These calculated values have been blurred a little, so none is exact

crystal & space group & case & theory & binding energy (positive if they attract) (Fermi level at the conduction band's bottom) [eV] \\
\hline
monoclinic HfO2 & P21/c & Ba on Hf's site next to Ca on Hf's site & approximate HSE06 & -0.58 \\